Estimated by a model fitted to DFT

- interface between CuPd(110) and Ti-terminated Ti2GaC(0001): ML-predicted r2SCAN+rVV10 (remark: this method has passed no lab check, and failed one on pairs that react) interfacial cleavage energy 4.73 J m⁻²
- rhombohedral Bi(01-12) on cubic V3Si(100): ML-predicted r2SCAN+rVV10 work of separation (WoS) 2.4 J m⁻²
- tetragonal NbAs(101) on hexagonal Ti2AlC(0001): ML-predicted r2SCAN+rVV10 work of separation (WoS) 3.78 J m⁻²
- trigonal Ni2In3(01-11) on hexagonal Sr(10-10): ML-predicted r2SCAN+rVV10 work of separation (WoS) 1.67 J m⁻²
- hexagonal Dy(10-11) on cubic ZrO2(111): ML-predicted r2SCAN+rVV10 (remark: this method failed a lab check: work of separation) work of separation (WoS) 2.02 J m⁻²
- orthorhombic Pd3Te2(010) on orthorhombic Sb2Se3(100): ML-predicted r2SCAN+rVV10 (remark: this method failed a lab check: work of separation) work of separation (WoS) 0.65 J m⁻²
- P63/mmc WSe2(0001) on R-3 La4Ti3O12(0001): ML-predicted r2SCAN+rVV10 work of separation (WoS) 0.49 J m⁻²
- cubic ScAl3(111) on L12 TmIn3(111): ML-predicted r2SCAN+rVV10 work of separation (WoS) 1.88 J m⁻²
- CsCl-type YbPd(110) on rhombohedral Al2O3(01-12): ML-predicted r2SCAN+rVV10 (remark: this method failed a lab check: work of separation) work of separation (WoS) 1.57 J m⁻²
- Fm-3m ZrB12(111) on Pbcn W2C(010): ML-predicted r2SCAN+rVV10 work of separation (WoS) 5.31 J m⁻²
- fluorite-type PtIn2(111) on rhombohedral Sr2NI(10-14): ML-predicted r2SCAN+rVV10 (remark: this method failed a lab check: work of separation) work of separation (WoS) 0.86 J m⁻²
- P-6m2 MoP(10-10) on P4/mmm FePt(001): ML-predicted r2SCAN+rVV10 work of separation (WoS) 4.33 J m⁻²
- I4/mmm NbPd3(112) on Fm-3m Cu(100): ML-predicted r2SCAN+rVV10 work of separation (WoS) 3.49 J m⁻²
- Pm-3m SmRh(110) on P4/mmm CuAu(001): ML-predicted r2SCAN+rVV10 work of separation (WoS) 3.18 J m⁻²
- cubic LaCd(100) on tetragonal CuAu(001): ML-predicted r2SCAN+rVV10 work of separation (WoS) 3.06 J m⁻²
- hexagonal YCu5(10-10) on trigonal GaPO4(0001): ML-predicted r2SCAN+rVV10 (remark: this method failed a lab check: work of separation) work of separation (WoS) 3 J m⁻²
- Fm-3m Co2MnSi(111) on P63/mmc Al5C3N(0001): ML-predicted r2SCAN+rVV10 (remark: this method failed a lab check: work of separation) work of separation (WoS) 2.22 J m⁻²
- interface between Pt(001) and MoN(10−10): ML-predicted r2SCAN+rVV10 (remark: this method has passed no lab check, and failed one on pairs that react) interfacial cleavage energy 3.39 J m⁻²
- interface between AgMg(110) and SrF2(111): ML-predicted r2SCAN+rVV10 (remark: this method failed a lab check: a work of adhesion's change between two substrates) interfacial cleavage energy 0.43 J m⁻²
- R-3m Al4C3(0001) on Fm-3m TbN(100): ML-predicted r2SCAN+rVV10 work of separation (WoS) 1.32 J m⁻²
- Fm-3m VH2(111) on Fm-3m Na2O(110): ML-predicted r2SCAN+rVV10 (remark: this method failed a lab check: work of separation) work of separation (WoS) 0.99 J m⁻²
- D019 Ti3Al(10-10) on tetragonal MoSi2(001): ML-predicted r2SCAN+rVV10 work of separation (WoS) 4.14 J m⁻²
- F-43m AlSb(110) on F-43m BP(110): ML-predicted r2SCAN+rVV10 work of separation (WoS) 1.31 J m⁻²
- tetragonal Zr2Si(001) on α-V3S(110): ML-predicted r2SCAN+rVV10 work of separation (WoS) 3.45 J m⁻²